# Neural-network predictions for possibly hypothetical materials

ML-DFT (r2SCAN) gives CuGd2RbS4 (Cmcm, orthorhombic) (at 300 K) a kL (no isotope scattering) of 3.0 W/(m·K).
ML-DFT (r2SCAN) predicts that ZrPtSn (C2/m) has a room-temperature resistivity of 46 micro-ohm cm.
ML-DFT (r2SCAN) gives Zn2SrP3 (P21/c, monoclinic) a me* of 0.5 m_e.
ML-DFT (r2SCAN) predicts that Ru and Mg on each other's sites in MgRu (P63/mmc) (charge: 0) has a formation energy of a pair of neighbouring anti-site defects of 1.6 eV.
ML-hybrid DFT (HSE06) gives selenium on the fluorine site (Se_F) in FrBaSeF (Cmme, orthorhombic) (remark: further charges may be stable) a (0/−) thermodynamic transition level above the valence band edge of 1.0 eV.
ML-r²SCAN with HSE06 band edges predicts that selenium on the beryllium site (Se_Be) in Be4ZnSe5 (Cmc21, orthorhombic) (in the growth that favours it most) (remark: further charges may be stable) has a defect formation energy at mid-gap of 2.3 eV.
ML-DFT (r2SCAN) predicts that InCsB2N2 (R-3m, rhombohedral) has a K0 of 39 GPa.
ML-DFT (r2SCAN) predicts that an YSb2O4Br(100) slab (Pmn21, orthorhombic) has a specific surface energy of 0.4 J m-2.
ML-r²SCAN with HSE06 band edges predicts that InAlAs2 (001) with a La3Se4 overlayer (remark: this method failed a lab check) has an electron Schottky barrier of 0.3 eV.
ML-DFT (r2SCAN) gives Zn4MoZr5 (P4/mmm, tetragonal) a Drude plasma energy ħΩ_p of 3.0 eV.
ML-DFT (r2SCAN) gives Co3Fe3Si2 (Cm, monoclinic) a Drude plasma energy ħΩ_p of 5.1 eV.
ML-HSE06 on a learned potential's paths predicts that copper vacancy diffusion in CuRb2As (Cmcm, orthorhombic) (ion charge: 1, path: the easiest) has a migration barrier Em of 1.1 eV.